We used a machine-learned model to estimate what the named method would give for every value below; these are not calculations or measurements. Some random noise has been added.

For the B_Ti substitutional defect and an interstitial Nb atom in adjacent positions in the anatase TiO2 lattice (remark: all defects neutral), ML-HSE06 gives the binding energy as 4.72 eV.
The entry for an interstitial B atom where YB2 meets Si(001) (remark: an idealized interface) records the ML-r2SCAN segregation energy per atom (most stable interface position minus a position inside the semiconductor) as about -3.8 eV.
Going by ML-r2SCAN, the best-site segregation energy for Sb on Ge(110) with interstitial W at the interface (remark: an idealized interface) should be about -1.43 eV.
In the case of Mn on the Ge sublattice with O substituting for Ge as its nearest neighbour in SiGe (F-43m), the pair binding strength (energy by which the neutral pair lies below its separate neutral constituents) from ML-HSE06 is 1.38 eV.
The ML-HSE06 number for the neutral-state binding energy of Ge containing one O atom in an interstitial position and the vanadium-on-Ge substitution as nearest neighbours is 1.9 eV.
With the ML-r2SCAN functional, the dopant segregation energy for the H_i defect at the plane of contact between GdSi2 and Si(110) (remark: an idealized interface) works out to about -1.5 eV.
Using ML-r2SCAN, we find that the segregation energy (dopant energy at the best interface site minus that inside the semiconductor) for the Nb interstitial at the boundary between Si(111) and a film of W (bcc) (remark: an idealized interface) is -2.2 eV.
For one Pt atom in place of a host Zr atom and substitutional Sb on the O site in adjacent positions in the HfZrO4 (Pc) lattice, the binding energy (cost of moving the two defects far apart, all species neutral) expected from ML-HSE06 is 4.13 eV.
ML-HSE06 puts the pairing energy (isolated neutral defects minus neutral pair, positive if bound) for Ge (Fd-3m) containing a single Ba atom replacing Ge and the Sr_Ge substitutional defect as nearest neighbours at 2.41 eV.
For a system consisting of C on the O sublattice and vanadium on the Be sublattice in adjacent positions in the wurtzite BeO lattice, the ML-HSE06 pair binding strength (energy by which the neutral pair lies below its separate neutral constituents) is about 7.51 eV.
Property: bulk-to-interface segregation energy; system: one C atom in place of a host Si atom in the interfacial region of TiPt3 (relaxed from COD 1539263)/Si(111) (remark: an idealized interface); ML-r2SCAN value: -0.26 eV.
For Mo at an interstitial site at the buried interface of Ti2AlC-covered SiGe(001) (remark: an idealized interface), the interfacial segregation energy (energy at the preferred interface site, taking the semiconductor interior as zero) at the ML-r2SCAN level of theory is about -3.2 eV.
For the pairwise binding energy of a pair of adjacent defects in 4H-SiC comprising the Pt interstitial and one Zr atom in place of a host Si atom (remark: all defects neutral), ML-HSE06 yields 1.0 eV.
Entry for a pair of adjacent defects in Ge (Fd-3m) comprising Nb at an interstitial site and an interstitial Zn atom: ML-HSE06 neutral-pair binding energy (positive when the pair is more stable than its separate neutral parts) = 1.1 eV.
The predicted binding energy (neutral pair relative to its separate neutral parts, positive if bound) for the 1NN complex of Mg substituting for Mo with an added Fe atom on top of the layer in monolayer MoSe2, using ML-HSE06, is 2.8 eV.
